| compound | method | remark | electron Schottky barrier [eV] |
|---|---|---|---|
| film of Co$_2$Si (001) on Ge$_2$Sb$_2$Te$_5$ (0001) | ML-r2SCAN+rVV10 with HSE06 band edges | this method failed a lab check | 0.1 |
| film of YZn (110) on ScAl$_3$N$_4$ (010) [wurtzite (11-20)] | ML-r2SCAN+rVV10 with HSE06 band edges | this method failed a lab check | 2.1 |
| film of PtSb (10$\bar{1}$1) on Nb$_2$O$_5$ (100) | ML-r2SCAN+rVV10 with HSE06 band edges | this method failed a lab check | 0.4 |
| film of Y$_4$C$_5$ (010) on AgLaOS (001), lattice match 4 | ML-r2SCAN+rVV10 with HSE06 band edges | this method failed a lab check | 0.6 |